Surrogate-model predictions

Cu3Sn (001) [Pmmn]/ScGe (111) [Cmcm] / ML-estimated r2SCAN+rVV10 / work of separation 1.5 J/m²
Nb3B2 (110) [P4/mbm]/Zr2Si (101) [I4/mcm] / ML-estimated r2SCAN+rVV10 / work of separation 4.47 J/m²